rhombohedral silver indium oxide (space group R-3m), nickel dopant on an indium site; ML-r²SCAN with HSE06 band edges (remark: further charges may be stable); transition level above valence band (0/-1): 1.12 eV
(1 0 1)-oriented tetragonal SrGe<sub>5</sub>S<sub>8</sub> surface (space group P-4), from the bulk band edges; ML-DFT (r2SCAN); ionization energy: 5.57 eV
Pd3Bi (space group P63/mmc), (10-13) surface; ML-BEEF-vdW, on RPBE's structures; adsorption energy of H by BEEF-vdW: -0.30 eV
monoclinic Tl<sub>3</sub>Cd<sub>9</sub>FeI<sub>8</sub>Br<sub>21</sub> (space group Cm); ML-r²SCAN+U+rVV10; electron effective mass: 0.96 electron masses